BeZnSe2 (space group I-42d), Se vacancy by ML-hybrid DFT (HSE06) (remark: further charges may be stable) → (0/-) level relative to the valence band maximum 2.66 eV
Ti5Co2Ru8Sn2Si3 (space group C2/m) by ML-r2SCAN+rVV10, quasi-harmonic to first order → r2SCAN-calculated average linear thermal expansivity at room temperature 6.9 10⁻⁶/K
Na2Ge4O9 (space group P6_3/m) by ML-r2SCAN0 → high-frequency dielectric constant 2.74
interface between ZrCd and a-Al2O3, with 4.5 O/nm² at the interface by ML-DFT (r2SCAN) (remark: a learned potential made the glass) → unrelaxed interfacial separation energy per unit area 2.69 J m-2